Estimates, from a fitted model

Table. ML-estimated energy gap [eV].
Sr0.9Ca0.1Zn2O2 (I41/amd, No. 141) is 2.7
Sr1.2Ba1.8Ta2ZnO9 is 4.3
SrAs2F4O4 is 5.6
Cd0.99Ni0.01S is 2.5
SrY2Ni0.98Zn0.02O5 is 2.5
Hg3PbI2Br3 is 2.4
H2Ru5.52Mn0.48O13 is 0.64
Zn0.96Ni0.04S is 3.4